At the ML-r²SCAN level, non-crystalline Al0.74Ta0.18Si0.08O1.72 (remark: a learned potential made the glass) shows a formation energy E_f of -3.07 eV/atom.
At the ML-r²SCAN level, amorphous Si79La15Y6 oxynitride with 31% N (remark: a learned potential made the glass) shows a formation energy E_f of -2.44 eV/atom.